## Sr₂CrCo₄H₂O₁₂ [P2₁, no. 4]
ML-r2SCAN+U results
largest atomic moment: 1.6 μB

## Cu₃Au₈ [C2/m, no. 12]
ML-r²SCAN results
rms Fermi velocity: 11 ×10⁵ m/s

## Cu₂SiSe₃ [Cmc2₁, no. 36], N interstitial defect (Nᵢ)
ML-r2SCAN+rVV10, against HSE06's band edges results
defect's deepest level, from the nearer band edge: 0.48 eV

## (112̄0)-oriented Y₃ScO₆ surface [R3̄, no. 148], from the bulk band edges
ML-HSE06 results
electron affinity: -0.4 eV

## Li₂Mg₃Ag₄Ge₃Se₁₂ [Cc, no. 9], neutral vacant Mg site (VMg), magnesium chemical potential at its upper limit
ML-r²SCAN results
change of net moment: 0.0 μB

## Cs₂Cd₂S₃ [C2/m, no. 12]
ML-r2SCAN+rVV10 shifted to the HSE06 gap results
direct absorption at 589 nm: 0 per μm

## Sr₂BiScO₆ [P2₁/c, no. 14], substitutional Hf impurity at the Sc site (HfSc)
ML-HSE06 results
remark: further charges may be stable
transition level below conduction band (0/-1): 0.5 eV

## Sr₃Pr₂ [R3̄m, no. 166]
ML-r²SCAN results
cohesive energy: 2.6 eV/atom